Estimated by a model fitted to DFT

## rhombohedral LaAlO3 in R-3c, Al vacancy and Li at a site normally held by La on neighbouring sites
ML-predicted HSE06 results
energy released by the reaction Li_La(-2) + v_Al(-1) → Li_La–v_Al(-3): 0.4 eV

## diamond cubic Si in Fd-3m, complex of Au replacing a Si atom and Pd at a Si site
estimated HSE06 results
remark: shallow levels aren't counted
transition level above valence band (0/-1): 0.6 eV